{"formula": "monoclinic Ca₂AuGa", "sg": "P2₁/m, monoclinic", "case": "neutral Au vacancy defect (VAu), Au-rich", "xc": "ML-DFT-r2SCAN", "E_f [eV]": 1.96}
{"formula": "monoclinic ordered CaSe₀.₂S₀.₈", "sg": "C2/m, monoclinic", "xc": "ML-DFT-r2SCAN", "ε(0)": 10.9}